* C12H11BrN2O in P-1: ML-DFT-r2SCAN mean linear thermal expansion at 300 K 21.5 ppm/K
* amorphous Si61Al21La18 oxynitride with 28% N: an ML model of a learned potential density 3.50 g/cm³
* monolayer antimonene on Ta(110): ML-r2SCAN+rVV10 with HSE06 band edges (remark: this method failed a lab check) electron barrier 0.80 eV
* Sr₃FeTaSe₇ in Pca2₁: ML-r2SCAN+U and HSE06 static dielectric constant 13.7